Neural-network predictions (not simulated directly)

With ML-r2SCAN+rVV10, we obtain for the CdZnTe2(112) [zincblende (110)]/NbRuSb(110) interface (remark: this method failed a lab check) a work of separation of 1.72 J/m². With ML-DFT (r2SCAN), we obtain for the (109) surface of tetragonal V4W2Mo3 (I4/mmm) a work function of 4.74 eV. Calculations on Br-doped Ta at 550 K with ML-DFT (r2SCAN) yield a free energy of segregation to grain boundaries of -1.57 eV. With ML-r2SCAN+rVV10, we obtain for amorphous Se66Y34 oxide (remark: a learned potential made the glass) a density of 4.43 g/cm³. With ML-DFT (r2SCAN), we obtain for an Y3Au2 contact on AlGaSb2(110) an interface energy of -0.66 J/m². Calculations on the Al0.0625Ga0.9375As0.3125P0.6875–Al0.125Ga0.875As0.625P0.375 heterointerface on InP(001) with ML-HSE06 with spin–orbit coupling (remark: this method failed a lab check) yield a hole barrier from the first layer into the second of -0.03 eV. With ML-DFT (r2SCAN), we obtain for monoclinic ordered Hg0.5Zn0.5F2 (P2/c) (at 300 kelvin) an isotopically pure lattice thermal conductivity of 2.14 W/(m K). With ML-r2SCAN+rVV10 with HSE06 band edges, we obtain for a film of silicon disulfide (100) on barium stannate (110), fit 2 a valence offset (film less substrate) of 0.77 eV. With ML-DFT-PBEsol, we obtain for rhombohedral Sn3As3Pd8S (R3m) an estimated band gap of 0.00 eV. With an ML model of the study of a defect (r2SCAN+rVV10, against HSE06's band edges), we obtain for magnesium on the indium site (MgIn) in monoclinic InGa2As3 (Cc) (remark: further charges may be stable) a defect's formation energy in mid-gap, under the growth that favours it of 0.35 eV. Calculations on triclinic C15H12F2N2O2 (P-1) with ML-hybrid DFT (HSE06) yield an estimated band gap of 3.66 eV. Calculations on monoclinic Ta6MnZn8Ni3O28 (C2/c) with ML-r2SCAN+U yield a mean electron mass of 7.8 m_e. Calculations on amorphous In60Ta35Ni5 alloy with ML-DFT (r2SCAN) (remark: a learned potential made the glass; the modulus is about 15% above a fully relaxed glass's) yield a Young's modulus of 73 GPa. With ML-r2SCAN+U and HSE06, we obtain for orthorhombic Cs2Li3VO4 (Ibam) an electronic permittivity of 3.28. With ML-r2SCAN+rVV10 with HSE06 band edges, we obtain for a film of MgAl2Se4(0001) on SrN2O6(100), fit 2 a valence offset (film less substrate) of 4.36 eV. With ML-PBEsol with spin–orbit coupling, we obtain for PdRhTe4 (P21/c) a phonon-limited resistivity at 300 K of 56 μΩ cm.